Neural-network predictions for materials that may not exist

Ge1 Hf3 O16 Ti4(010) surface (P2/c), from the bulk band edges; ML-r2SCAN meta-GGA; ionization potential: 8.03 eV
trigonal CuScS2(11-20)/half-Heusler ZrCoBi(110) heterointerface; ML-r2SCAN+rVV10 with HSE06 band edges; band offset VBM(CuScS2) − VBM(ZrCoBi): -0.49 eV
KSrTaSe4 (P21/m), (100) surface; ML-r2SCAN+rVV10; ionization potential: 5.10 eV
zirconium(IV) pyrophosphate (Pnnm), at 300 K; ML-r2SCAN meta-GGA; kL (no isotope scattering): 1.99 W/(m·K)